Values estimated by a neural network for materials that may not exist.

compound  space group  case  functional  remark  transition level above valence band (+1/0) [eV]
Ga2Si2O7  C2/m, no. 12  V_Si  ML-HSE06  further charges may be stable  2.47
CaBi2ZrS6  R-3m  Bi on Zr's site  ML-r2SCAN with HSE06 band edges  further charges may be stable  0.29